Formula & Space group & Case & Method & Remark & Result \\
\hline
VRu2O7 & Pnna & - & ML-r²SCAN+rVV10 & - & absolute spin polarisation at the Fermi level 1 % \\
PtCu2Y2Ba3O10 & C2/m & neutral missing barium atom, barium chemical potential at its upper limit & ML-r2SCAN meta-GGA & - & unrelaxed defect formation energy 9 eV \\
V2Ni3Sn & P63/mmc & - & ML-r2SCAN meta-GGA & - & smallest principal plasma frequency 1.8 eV \\
NbCo2B2 & I4/mmm & - & ML-r2SCAN meta-GGA & - & universal anisotropy 0.28 \\
CoSc2Ge2 & Immm & - & ML-r2SCAN meta-GGA & - & elastic modulus 167 GPa \\
VFe2Al5 & I4/mmm & - & ML-r2SCAN meta-GGA & - & reflectance (λ = 633 nm) 55 % \\
Cu(111) on top of β-gallia-structured Ga2O3(100) & - & - & ML-r²SCAN+rVV10 & this method failed a lab check & wetting angle 125 ° \\
YSr2NaF8 & Cc & - & ML-r²SCAN shifted to the HSE06 gap & - & refractive index at 589 nm 1.5 \\
BaSr2Sc2 & P4/mbm & - & ML-r2SCAN meta-GGA & - & plasmonic quality factor −ε_1/ε_2 at 633 nm 0.5 \\
Cu2Co6In3Er3Tb3 & Ibam & - & ML-r2SCAN meta-GGA & - & max. plasma freq. 2.3 eV \\
ULa3O6I3 & P63/m & - & ML-r²SCAN shifted to the HSE06 gap & - & direct-transition absorption onset at α = 10 × 10⁴ cm⁻¹ 2.8 eV \\
Rh6YbAs4 & P-6m2 & - & ML-r2SCAN meta-GGA & - & DOS(E_F) 0.7 per eV per atom \\
rhombohedral PdCoO2(01-12)/rhombohedral BaSnF6(10-10) interface & - & - & ML-r²SCAN+rVV10 & - & shortest distance across the interface 2.0 Å \\
Cu6InP3 & Fddd & - & ML-r²SCAN+rVV10 & - & max. atomic moment 0.21 Bohr magnetons \\
gadolinium orthotantalate & C2/c & - & ML-r2SCAN meta-GGA & - & highest zone-centre LO frequency 819 1/cm \\
SrYGaGeO6 & Pc & - & ML-r²SCAN + SOC & - & spin splitting Δ_CB 0 meV \\